Learned estimates of DFT results for known or invented materials.

Within ML-r²SCAN+U and HSE06, O6SbY3 (R3, rhombohedral) is found to have a static ε_r of 17.2.